Neural-network predictions (not calculations).

Formula	Symmetry	Method	Result
Tl2S3	Cmc21	ML-r²SCAN with spin–orbit coupling	magnitude of the conduction-band spin splitting 3.2 meV
La<sub>15</sub>YNb<sub>9</sub>Ga<sub>3</sub>	Pm	ML-DFT-r2SCAN	E<sub>coh</sub> per atom 4.73 eV atom⁻¹